Estimated by a model fitted to DFT

compound & functional & remark & work of separation [J/m²] \\
\hline
cubic YP(100)/cubic MgPd(110) interface & ML-estimated r2SCAN+rVV10 & - & 1.4 \\
I4/mcm CuAl2(110) on P4/mmm MnPd(110) & ML-estimated r2SCAN+rVV10 & - & 3.1 \\
hexagonal Dy(0001)/rhombohedral Y6WO12(10-11) interface & ML-estimated r2SCAN+rVV10 & this method failed a lab check: work of separation & 2.6 \\
α-Ga(100)/B2 HoHg(111) interface & ML-estimated r2SCAN+rVV10 & - & 2.2 \\
cubic ZnS(110)/ilmenite-type CaSnO3(0001) interface & ML-estimated r2SCAN+rVV10 & - & 0.4 \\
P-6m2 WN(0001) on P-3m1 Ta2C(10-10) & ML-estimated r2SCAN+rVV10 & - & 6.8 \\
hexagonal Pt2Ge(10-11)/cubic Laves phase YNi2(110) interface & ML-estimated r2SCAN+rVV10 & - & 3.9 \\
CoAl(110) on MoC(10−10) (tungsten carbide structure) & ML-estimated r2SCAN+rVV10 & this method has passed no lab check, and failed one on pairs that react & 4.4 \\
body-centered cubic Mo(100)/anti-ThCr2Si2-type Gd2BiO2(001) interface & ML-estimated r2SCAN+rVV10 & - & 2.9 \\
Y(0001) on Y2Si2O7(110) (thortveitite structure) & ML-estimated r2SCAN+rVV10 & this method failed a lab check: a work of adhesion's change between two substrates & 1.4 \\
cubic Cu3Au(111)/cubic Ir(111) interface & ML-estimated r2SCAN+rVV10 & - & 4.3 \\
tetragonal GeO2(110)/rhombohedral MgPSe3(0001) interface & ML-estimated r2SCAN+rVV10 & - & 0.3 \\
P63/mmc NbSe2(0001) on R-3m Ba2PCl(0001) & ML-estimated r2SCAN+rVV10 & this method failed a lab check: work of separation & 0.3 \\
face-centered cubic Ac(100)/α-Al(111) interface & ML-estimated r2SCAN+rVV10 & - & 1.9 \\
orthorhombic perovskite SrNbO3(100)/α-Al(100) interface & ML-estimated r2SCAN+rVV10 & - & 1.8 \\
orthorhombic SrCO3(001)/orthorhombic LaInO3(110) interface & ML-estimated r2SCAN+rVV10 & - & 1.1 \\
Sb(0001) on Sc-terminated ScB2(11−21) (aluminium diboride structure) & ML-estimated r2SCAN+rVV10 & this method has passed no lab check, and failed one on pairs that react & 1.4 \\
trigonal BaMg2P2(10-11)/rhombohedral CdCN2(01-12) interface & ML-estimated r2SCAN+rVV10 & - & 0.7 \\
tetragonal Nb3B2(100)/hexagonal Dy(0001) interface & ML-estimated r2SCAN+rVV10 & - & 3.5 \\
orthorhombic ZnGeN2(010)/monoclinic Bi2O3(010) interface & ML-estimated r2SCAN+rVV10 & - & 1.1 \\
hexagonal Ti(10-10)/face-centered cubic Ac(100) interface & ML-estimated r2SCAN+rVV10 & - & 2.4 \\
tetragonal Sn(110)/trigonal CaCd2P2(10-11) interface & ML-estimated r2SCAN+rVV10 & this method failed a lab check: work of separation & 0.7 \\
cubic YH2(111)/hexagonal BaAgSb(0001) interface & ML-estimated r2SCAN+rVV10 & this method failed a lab check: work of separation & 0.3 \\
Fm-3m LaH2(111) on P63/mmc Zn(0001) & ML-estimated r2SCAN+rVV10 & - & 1.5 \\
cubic Laves phase NdMg2(110)/hexagonal Co(0001) interface & ML-estimated r2SCAN+rVV10 & - & 3 \\
face-centered cubic Ag(110)/hexagonal InN(11-20) interface & ML-estimated r2SCAN+rVV10 & this method failed a lab check: work of separation & 1.4 \\
Li(110) on Ta2C(01−12) (anti-CdI2 structure) & ML-estimated r2SCAN+rVV10 & this method has passed no lab check, and failed one on pairs that react & 2.3 \\
face-centered cubic Pd(100)/monoclinic GdNbO4(010) interface & ML-estimated r2SCAN+rVV10 & this method failed a lab check: work of separation & 1 \\
Pm-3m YbPd(110) on Cmmm Nb5B6(010) & ML-estimated r2SCAN+rVV10 & - & 2.8 \\
tetragonal CuAu(110)/rutile-type RuO2(110) interface & ML-estimated r2SCAN+rVV10 & - & 1.6 \\
Fm-3m TiN(100) on R-3m CuRhO2(11-20) & ML-estimated r2SCAN+rVV10 & this method failed a lab check: work of separation & 2.2 \\
tetragonal VNi3(001)/monoclinic HfZrO4(001) [ferroelectric hafnia (100)] interface & ML-estimated r2SCAN+rVV10 & this method failed a lab check: work of separation & 3.1 \\